The ML-estimated bandgap of Bi3Ge0.9O10.5Si2.1 (No. 12) is on the order of 3.12 eV. The ML-estimated bandgap of MgSiTe9As8 is on the order of 0.68 eV. The ML-estimated bandgap of BaGeBi2S6 is on the order of 1.69 eV. The ML-estimated bandgap of Lu2ZnO4 is on the order of 4.25 eV. The ML-estimated bandgap of Ge7Sb4Hg6Te10Se12 is on the order of 1.30 eV. The ML-estimated bandgap of Mg0.5Co0.5SiN2 is on the order of 3.22 eV. The ML-estimated bandgap of Tl3WS2Br7O is on the order of 1.48 eV. The ML-estimated bandgap of CaPrAgS3 is on the order of 2.53 eV. The ML-estimated bandgap of GeZr0.19Ti0.81Se3 is on the order of 1.09 eV. The ML-estimated bandgap of KLuO2 is on the order of 6.06 eV. The ML-estimated bandgap of BaSn0.97H6Pb0.03O6 is on the order of 4.83 eV. The ML-estimated bandgap of La2Si3Ag8As2S18 is on the order of 2.12 eV. The ML-estimated bandgap of SrSn6C8 is on the order of 1.21 eV. The ML-estimated bandgap of Ca2Gd2O5 is on the order of 5.45 eV. The ML-estimated bandgap of Fe0.88Ni0.12BiO3 is on the order of 2.30 eV. The ML-estimated bandgap of Zn0.97Ga0.01Zr0.03Se0.99 is on the order of 2.41 eV.